K2SeBr4(001) (space group #2)
functional: ML-r²SCAN+rVV10
ionization potential (IP): 6.03 eV

solid solution of strontium in palladium at a temperature of 550 K
functional: ML-r²SCAN
Gibbs energy of GB segregation: -1.09 eV

HfSnGeO6 (space group #33), hafnium vacancy diffusion, ion charge: 2, path: the easiest
functional: ML-HSE06 on a learned potential's paths
barrier height for migration: 3.29 eV

Li2Mg2MnCu4Si3Se12 (space group #31)
functional: ML-r²SCANh
remark: without LO-TO splitting
highest optical phonon frequency at Γ: 463 1/cm

ZnxMg1−xSe (x = 0.75)/gallium arsenide heterostructure on AlAs(110)
functional: ML-HSE06 + spin-orbit coupling
remark: this method failed a lab check
E_v(first layer) - E_v(second layer): -1.17 eV

Dy2Mo3WO13 (space group #119)
functional: ML-r²SCAN+U
bulk modulus: 134 GPa

MgSe1−xTex (x = 0.0625)/In0.25Al0.75As0.5625Sb0.4375 heterostructure on InP(001)
functional: ML-HSE06 + spin-orbit coupling
remark: this method failed a lab check
E_c(second layer) - E_c(first layer): 0.14 eV

amorphous Zr41Pt41Al18
functional: ML-r²SCAN
remark: a learned potential made the glass
volumetric mass density: 10.73 g/cm³